Estimates, from a fitted model

For each compound: ML-estimated bandgap [electron-volts]; ML-estimated Debye temperature Θ_D [K]; ML-estimated highest zone-centre phonon frequency [cm-1]; ML-estimated total thermal conductivity [W/(m K)]
Ga$_{0.9}$B$_{0.1}$As (No. 216) is 1.38 352 504 9.0
SnGa$_2$Li$_2$S$_6$ is 3.13 283 444 2.45
Sn$_2$HfS$_6$ is 1.86 233 347 3.19
Pd0.05Zr0.95Br is 0.73 217 244 1.67
Sr4Sn3O10 is 4.11 498 758 2.78
SiGe3O4 is 2.84 377 850 4.74
P$_{0.6}$AsBi$_{0.4}$ is 0.33 222 359 2.09
LiHo$_{0.6}$In$_{0.4}$O$_2$ is 4.84 441 614 3.23
FeBr$_2$O$_6$ (No. 61) is 2.57 256 923 3.06
Zr$_3$Nd$_2$K$_2$O$_{10}$ is 4.90 490 748 2.57
CrTa0.75Nb0.25O4 is 2.67 550 882 3.63
BaGeTe3 is 0.61 148 248 0.58
Mn$_5$Ca$_3$Na$_9$Ba$_2$N$_{15}$ is 1.29 391 879 2.68
Ta$_{1.9}$Sb$_{0.1}$O$_5$ (No. 12) is 3.96 366 995 3.82
AgNdLuSe$_3$ is 1.67 212 185 0.87
HoNi0.9N0.1Sb is 0.28 297 273 2.61
CdTiSe$_3$ is 0.64 209 281 0.90
LiGaSi$_2$Se$_6$ is 2.88 233 505 1.28
SbP$_2$Se$_5$ is 1.68 171 442 1.26
CsInPb2S6 is 1.89 166 374 0.72
Cd3Br2O8 is 4.32 249 759 1.43
Rb$_2$ZnSn$_2$S$_6$ is 2.74 192 397 0.90
Pr$_{0.15}$Er$_{0.85}$Cl$_3$ is 6.12 194 302 0.99
CaB$_3$SbBrN$_5$ is 3.15 382 1644 3.54